Estimates from a network trained on simulations for possibly hypothetical materials (not simulated directly):

When Mn2CuSnPdO7 (space group Pmn2_1) is calculated with ML-r2SCAN+U, the bulk modulus B0 is 162 GPa. We ran ML-DFT (r2SCAN) on Sc8CPd4S3 (space group R-3m) and found that its bulk modulus B0 is 102 GPa. When Na2GdIO6 (space group P2_1/c) is calculated with ML-DFT (r2SCAN), the bulk modulus B0 is 107 GPa. When DyCuO2 (space group P63/mmc) is calculated with ML-r2SCAN+rVV10, the bulk modulus B0 is 136 GPa. We ran ML-DFT (r2SCAN) on NaDy(SO4)2·H2O (space group P3121) and found that its bulk modulus B0 is 57 GPa. When Ba2NiPtO6 (space group P2_1/m) is calculated with ML-r2SCAN+U, the bulk modulus B0 is 80 GPa. We ran ML-DFT (r2SCAN) on ZrTi2O6 (space group Cm) and found that its bulk modulus B0 is 173 GPa. We ran ML-DFT (r2SCAN) on BaSr2Bi6Pt6 (space group P2_1/m) and found that its bulk modulus B0 is 74 GPa.